These calculated values have been blurred a little, so none is exact.

What does approximate r²SCAN+rVV10 with HSE06 band edges give for the conduction band offset (MoSi<sub>2</sub>N<sub>4</sub> relative to PbI<sub>2</sub>) of a MoSi<sub>2</sub>N<sub>4</sub>/PbI<sub>2</sub> van der Waals heterostructure? about 0.53 eV.
System: MoO3 on ZrSSe (remark: unreliable, as it has next to no gap); functional: approximate r²SCAN+rVV10 with HSE06 band edges; conduction band offset (MoO<sub>3</sub> relative to ZrSSe): about -0.97 eV.
Within approximate r²SCAN+rVV10 with HSE06 band edges, the conduction band offset (MgCl<sub>2</sub> relative to InOCl) for MgCl2 on InOCl comes to 2.38 eV.
In approximate r²SCAN+rVV10 with HSE06 band edges, the conduction band offset (HfNI relative to WTeS) associated with a HfNI/WTeS van der Waals heterostructure is about 0.7 eV.
At the approximate r²SCAN+rVV10 with HSE06 band edges level, the conduction band offset (MoS<sub>2</sub> relative to ZrSe<sub>2</sub>) for a MoS<sub>2</sub>/ZrSe<sub>2</sub> van der Waals heterostructure is about 0.62 eV.
For a WSSe/Mo<sub>x</sub>W<sub>1−x</sub>S<sub>2</sub> (x = 0.25) van der Waals heterostructure, approximate r²SCAN+rVV10 with HSE06 band edges gives the conduction band offset (WSSe relative to Mo<sub>0.25</sub>W<sub>0.75</sub>S<sub>2</sub>) as about 1.0 eV.
The approximate r²SCAN+rVV10 with HSE06 band edges result for the conduction band offset (PtSSe relative to ZrS<sub>2</sub>) of a PtSSe/ZrS<sub>2</sub> van der Waals heterostructure is 0.91 eV.
Entry for a PbI<sub>2</sub>/Sb<sub>2</sub>Te<sub>2</sub>Se van der Waals heterostructure: approximate r²SCAN+rVV10 with HSE06 band edges conduction band offset (PbI<sub>2</sub> relative to Sb<sub>2</sub>Te<sub>2</sub>Se) = 0.04 eV.
Result for WSSe on PtSSe, approximate r²SCAN+rVV10 with HSE06 band edges level, conduction band offset (WSSe relative to PtSSe): about 0.59 eV.
Result for a GaGeTe/SnS van der Waals heterostructure, approximate r²SCAN+rVV10 with HSE06 band edges level, conduction band offset (GaGeTe relative to SnS): -1.00 eV.
Q: What is the approximate r²SCAN+rVV10 with HSE06 band edges conduction band offset (CdI<sub>2</sub> relative to BiI<sub>3</sub>) for a CdI<sub>2</sub>/BiI<sub>3</sub> van der Waals heterostructure? A: about 0.93 eV.
Within the approximate r²SCAN+rVV10 with HSE06 band edges approximation, the conduction band offset (PtS<sub>2</sub> relative to ZrNBr) for a PtS<sub>2</sub>/ZrNBr van der Waals heterostructure takes the value -0.38 eV.
